# Properties predicted by machine learning for materials that may not exist (not first-principles results)

CaYGaO4 [Pnma]
functional: ML-r2SCAN
orientation-averaged linear expansion coefficient α(300 K): 6.4 ×10⁻⁶ K⁻¹

La2Ag2V [C2/c]
functional: ML-r2SCAN, quasi-harmonic to first order
αV/3 at 300 K (r2SCAN): 13.3 ×10⁻⁶ K⁻¹

SrLaO2(OH) [P21/c]
functional: ML-r2SCAN, quasi-harmonic to first order
αV/3 at 300 K (r2SCAN): 13.1 ×10⁻⁶ K⁻¹

CaCu2 [P6/mmm]
functional: ML-r2SCAN
orientation-averaged linear expansion coefficient α(300 K): 16.6 ×10⁻⁶ K⁻¹

Na3TlP4S12 [P6322]
functional: ML-r2SCAN+rVV10, quasi-harmonic to first order
αV/3 at 300 K (r2SCAN): 24.9 ×10⁻⁶ K⁻¹

Ag2W2O7 [P-1]
functional: ML-r2SCAN, quasi-harmonic to first order
αV/3 at 300 K (r2SCAN): 8.3 ×10⁻⁶ K⁻¹

CuMg(SO4)2 [P21/c]
functional: ML-r2SCAN, quasi-harmonic to first order
αV/3 at 300 K (r2SCAN): 12.2 ×10⁻⁶ K⁻¹

La2Te3 [R-3m]
functional: ML-r2SCAN+rVV10, quasi-harmonic to first order
αV/3 at 300 K (r2SCAN): 12.9 ×10⁻⁶ K⁻¹

ZrTa2O7 [R-3m]
functional: ML-r2SCAN
orientation-averaged linear expansion coefficient α(300 K): 0.2 ×10⁻⁶ K⁻¹

Li9Ca4Ni2B3C8 [I4/mmm]
functional: ML-r2SCAN, quasi-harmonic to first order
αV/3 at 300 K (r2SCAN): 15.1 ×10⁻⁶ K⁻¹

PdGeO4 [P2/m]
functional: ML-r2SCAN, quasi-harmonic to first order
αV/3 at 300 K (r2SCAN): 6.0 ×10⁻⁶ K⁻¹

Ca3Mg3TeWO12 [R3]
functional: ML-r2SCAN+U
orientation-averaged linear expansion coefficient α(300 K): 9.2 ×10⁻⁶ K⁻¹

RhNbO4 [P21212]
functional: ML-r2SCAN, quasi-harmonic to first order
αV/3 at 300 K (r2SCAN): 4.4 ×10⁻⁶ K⁻¹

MoN8 [P4/mcc]
functional: ML-r2SCAN, quasi-harmonic to first order
αV/3 at 300 K (r2SCAN): 27.1 ×10⁻⁶ K⁻¹

V2W2O11 [Fd-3m]
functional: ML-r2SCAN, quasi-harmonic to first order
αV/3 at 300 K (r2SCAN): 5.2 ×10⁻⁶ K⁻¹

C12H15N5O3 [P-1]
functional: ML-r2SCAN
orientation-averaged linear expansion coefficient α(300 K): 22.5 ×10⁻⁶ K⁻¹

Sn8WO4(CrO4)7 [Cmm2]
functional: ML-r2SCAN, quasi-harmonic to first order
αV/3 at 300 K (r2SCAN): 5.2 ×10⁻⁶ K⁻¹

MgSiO3 [P-1]
functional: ML-r2SCAN, quasi-harmonic to first order
αV/3 at 300 K (r2SCAN): 7.1 ×10⁻⁶ K⁻¹

Cr2BC [R3m]
functional: ML-r2SCAN
orientation-averaged linear expansion coefficient α(300 K): 6.2 ×10⁻⁶ K⁻¹

LiPdSn [P-42m]
functional: ML-r2SCAN, quasi-harmonic to first order
αV/3 at 300 K (r2SCAN): 19.0 ×10⁻⁶ K⁻¹

Ti7B6C6N [R-3m]
functional: ML-r2SCAN, quasi-harmonic to first order
αV/3 at 300 K (r2SCAN): 5.7 ×10⁻⁶ K⁻¹

Sr7Si(BS3)6 [R-3]
functional: ML-r2SCAN
orientation-averaged linear expansion coefficient α(300 K): 15.9 ×10⁻⁶ K⁻¹

WNiO4 [P4/mmm]
functional: ML-r2SCAN, quasi-harmonic to first order
αV/3 at 300 K (r2SCAN): 6.7 ×10⁻⁶ K⁻¹

Pd4Al3Ge [R3]
functional: ML-r2SCAN, quasi-harmonic to first order
αV/3 at 300 K (r2SCAN): 12.2 ×10⁻⁶ K⁻¹